Estimates, from a fitted model

# ML-estimated band gap [eV]; ML-estimated Debye characteristic temperature [kelvin]; ML-estimated enthalpy of formation [eV/atom]; ML-estimated highest zone-center phonon frequency [cm⁻¹]
Ca4V2Se6S21 = 1.6 226 -0.77 513
Cs0.02K0.98GaSe2 = 2.7 191 -1.11 280
AsCdAgSe3 = 1.6 167 -0.29 260
Fe1.96Ga0.04O3 = 2.2 580 -1.72 646
MnCl1.9I0.1 = 5.2 216 -1.54 287
K2P4O11 = 7.5 375 -2.47 1308
Si2O = 1.3 527 -1.06 698
Li3Sb4Ca5F33 = 6.6 305 -3.13 667